# Approximate values from a learned model for real and hypothetical materials (not first-principles results)

Ta7Mn6B8 (P6/m, No. 175), neutral tantalum vacancy, Ta-rich regime
functional: ML-r²SCAN
energy of formation: 4.16 eV

SrAc2GeSe2 (P-3m1, No. 164)
functional: ML-r2SCAN+rVV10
formation energy per atom: -1.87 eV/atom

Gd5Si3/Ga2AsP (001) Schottky junction
functional: ML-r²SCAN
interfacial energy: -1.15 J m-2

amorphous Nb15.4Ti12.5La3.4O68.7
functional: ML-r2SCAN+rVV10
remark: a learned potential made the glass
density: 4.55 g/cm^3

Ti7Sn4 (C2/m, No. 12), tin diffusing interstitially, path: the easiest
functional: ML-r2SCAN on a learned potential's paths
migration barrier Em: 0.76 eV

Sr12AlGa7O24 (P4/m, No. 83)
functional: ML-DD-r2SCANH with spin-orbit coupling
estimated bandgap: 5.54 eV

Cu2MgV2O8 (P21/c)
functional: ML-HSE06
estimated bandgap: 3.59 eV

Ag2GaAlO4 (P-3m1, No. 164), fluorine on the oxygen site
functional: ML-r2SCAN with HSE06 band edges
remark: further charges may be stable
(+/0) defect level above the top of the valence band: 2.37 eV

Mg2ZnTe3 (Cc, No. 9), europium on the zinc site, in the growth limit that most favours this defect
functional: ML-r2SCAN+rVV10 with HSE06 band edges
remark: further charges may be stable
formation energy with the Fermi level at midgap: 1.55 eV

Li8Ca11OsBr32 (C2/m, No. 12)
functional: ML-HSEsol
formation energy per atom: -1.95 eV/atom

Zn4BeSi2O8(O2) (P21, No. 4)
functional: ML-r²SCAN
effective mass of electrons: 0.89 m₀

Ru (0001)/Sn-terminated CaSnO3 (010) interface
functional: ML-r2SCAN+rVV10 with HSE06 band edges
n-type Schottky barrier height: 1.43 eV